These calculated values have been blurred a little, so none is exact.

According to approximate r2SCAN+rVV10 with HSE06 band edges, the valence band offset of AlGaAs₂ with respect to DyNiSb for P-4m2 AlGaAs2(112) [zincblende (110)] on F-43m DyNiSb(110) (remark: 4f levels left out) equals about -0.46 eV.
Estimated valence band offset of ThNiSn with respect to BPO₄ for I-4 BPO₄(100) covered by F-43m ThNiSn(100) (approximate r2SCAN+rVV10 with HSE06 band edges): about 6.92 eV.
Our approximate r2SCAN+rVV10 with HSE06 band edges estimate of the valence band offset of BiF₃ with respect to SiC₂N₄ for Pn-3m SiC₂N₄(100) covered by Pnma BiF₃(010) is -2.40 eV.
In the approximate r2SCAN+rVV10 with HSE06 band edges description of Pm-3m K3OI(100) on P-4m2 AlInP2(100) [zincblende (110)], the valence band offset of K₃OI with respect to AlInP₂ is about 1.05 eV.
Going by approximate r2SCAN+rVV10 with HSE06 band edges, the valence band offset of HfO₂ with respect to Sc₂O₃ for Ia-3 Sc₂O₃(110) covered by Pca2₁ HfO₂(110) should be about 0.05 eV.
For the valence band offset of Sb₂TeSe₂ with respect to CuAlTe₂ for I-42d CuAlTe₂(110) covered by R3m Sb₂TeSe₂(0001), the approximate r2SCAN+rVV10 with HSE06 band edges value is about -0.55 eV.
Within the approximate r2SCAN+rVV10 with HSE06 band edges approximation, the valence band offset of SrS with respect to Ba₃As₂O₈ for R-3m Ba₃As₂O₈(0001) covered by Fm-3m SrS(100) takes the value about 1.5 eV.
Here the valence band offset of Bi₂Te₃ with respect to NiTiO₃ for R-3m Bi2Te3(0001) on R-3 NiTiO3(0001) is given by approximate r2SCAN+rVV10 with HSE06 band edges as about 0.3 eV.
Using approximate r2SCAN+rVV10 with HSE06 band edges, we find that the valence band offset of BaSe with respect to YOF for Fm-3m BaSe(100) on R-3m YOF(0001) is 3.25 eV.
With exchange and correlation described by approximate r2SCAN+rVV10 with HSE06 band edges, the valence band offset of YN with respect to CdS for Fm-3m YN(100) on P63mc CdS(11-20) is 1.10 eV.
If approximate r2SCAN+rVV10 with HSE06 band edges is used for Fm-3m Ar(111) on P6322 SrTa4O11(11-20), the resulting valence band offset of Ar with respect to SrTa₄O₁₁ is -4.02 eV.
